Surrogate-model predictions

Compound, Theory, Remark, Ideal work of separation [J/m²]
BaNb₂O₆(010) on top of SrCaGe(001), ML-estimated r²SCAN+rVV10, -, 1.1
R-3m Sb(0001) on R-3m Bi2GeTe4(0001), ML-estimated r²SCAN+rVV10, this method failed a lab check: work of separation, 0.37
P4/mbm V3B2(100) on Im-3m W(110), ML-estimated r²SCAN+rVV10, -, 5.87
Mo₃Si(100) on top of InGaSb₂(100) [zincblende (110)], ML-estimated r²SCAN+rVV10, this method failed a lab check: work of separation, 2.5
PdCoO₂(0001) on top of TiSi₂(010) (Cmcm), ML-estimated r²SCAN+rVV10, -, 5.28
MgO₂H₂(0001) on top of La₄Ti₃O₁₂(011̄2), ML-estimated r²SCAN+rVV10, -, 0.99
CoGe₂(110) on top of InGaN₂(100) [wurtzite (11-20)], ML-estimated r²SCAN+rVV10, this method failed a lab check: work of separation, 2.41
Sn(110) on top of CdSnP₂(101), ML-estimated r²SCAN+rVV10, this method failed a lab check: work of separation, 0.97